# Approximate values from a learned model for possibly hypothetical materials (not calculations)

Formula, Method, Remark, Young's modulus [GPa]
a-(Al₂O₃)₀.₁₉₄(In₂O₃)₀.₁₉₄(SnO₂)₀.₃₆₁(HfO₂)₀.₂₅, ML-r²SCAN+rVV10, a learned potential made the glass, 131